A fitted model's guesses for real and hypothetical materials (not calculations).

ML-r2SCAN predicts that orthorhombic RuNiMo (Imm2) has a C_abs/V of a small sphere in water (400–700 nm) of 6.91 μm²/μm³.
ML-r2SCAN+rVV10 shifted to the HSE06 gap gives monoclinic ThLi₂Rb₂Te₄ (C2/m) a lowest photon energy with direct absorption coefficient α_dir ≥ 1 μm⁻¹ of 2.45 eV.
ML-r2SCAN predicts that rhombohedral Y₄O₃Ag (R-3m) has a spin-orbit-corrected cohesive energy E_coh of 5.93 eV atom⁻¹.
ML-r2SCAN gives trigonal Ti₃B₂MoC₂ (P-3m1) a width of the hyperbolic region of 0.000 eV.